1. Y4Zn2CuPt2O13 in Pnma: ML-r²SCAN electronic permittivity by r2SCAN 5.5
2. Mg3WO6 in R-3, (21-34) surface, from the bulk band edges: ML-HSE06 ionization energy 7.6 eV
3. Li3Sb (111) [Fm-3m]/Pb2ZrTiO6 (110) [I4mm] [perovskite (100)] heterointerface: ML-r2SCAN+rVV10 with HSE06 band edges valence offset (film less substrate) 3.3 eV
4. V5Ru2Ir in I4/mmm: ML-r²SCAN estimated band gap 0.0 eV
5. AcPtGa3 in I4mm: ML-r²SCAN plasma frequency 5.1 eV
6. Hg0.1875Zn0.8125Se/Al0.4375Ga0.5625As on In0.125Ga0.875As(001): ML-HSE06 + spin-orbit coupling (remark: this method failed a lab check) hole barrier from the first layer into the second -0.5 eV
7. Hf4CuSi4/ZnO (000-1) interface: ML-r2SCAN with HSE06 band edges (remark: this method failed a lab check) electron barrier 0.1 eV
8. Sr3P4 in Fdd2, substitutional silicon on the phosphorus site (Si(P)): ML-HSE06 (remark: further charges may be stable) transition level above valence band (+1/0) 0.4 eV
9. Zr9Si6Mo3N26 in P-1: ML-r2SCAN+rVV10 shear modulus 106 GPa
10. FeSi3 in Cmce: ML-r²SCAN phonon-limited resistivity at 300 K 40 μΩ cm
11. SrIrCu in P213, (100) facet: ML-r²SCAN work function 3.1 eV
12. GaAs in F-43m, Mg on Ga's site: ML-r2SCAN with HSE06 band edges (remark: further charges may be stable) transition level above valence band (+1/0) 0.0 eV